{"formula": "orthorhombic Bi₂TeS₂", "sg": "Pnma", "case": "(100) facet", "xc": "ML-r²SCAN+rVV10", "ionization energy [eV]": 5.47}
{"formula": "triclinic K₂₃InC₁₂N₂₄", "sg": "P1", "case": "(11-2) facet", "xc": "ML-r2SCAN", "ionization energy [eV]": 3.05}